Estimates, from a fitted model

Columns: ML-estimated band-gap energy [electronvolts]; ML-estimated modulus of elasticity [GPa]; ML-estimated formation energy [eV/atom]
Rb3Bi2C2Br17: 2.82, 12, -0.79
SrHgS2: 2.17, 50, -1.32
NiS1.4O0.6 (Pa-3): 0.82, 140, -0.62
Ba2V4W3O18: 1.59, 120, -2.60
PrScBe2O5: 5.47, 210, -3.48
PrZnSbSe: 0.73, 73, -1.16
Ba0.9Tl0.1Ag2SnS4: 1.80, 41, -0.84
CsGaGe2S6: 3.26, 38, -0.86